# Machine-learning estimates

- YBi5Te4Se3S2 [Pnma, #62]: ML-r²SCAN + SOC conduction-band spin splitting 0.0 meV
- Ti5MnIr4 [P4/mmm, #123]: ML-r²SCAN absorptive part of the interband relative permittivity at 2 eV 26.6
- Pa9Mo4As [P63/mmc, #194]: ML-r²SCAN universal anisotropy index A^U 0.134
- Mn2RhAl [I4/mmm, #139]: ML-r²SCAN absorptive part of the interband relative permittivity at 0.75 eV 28.9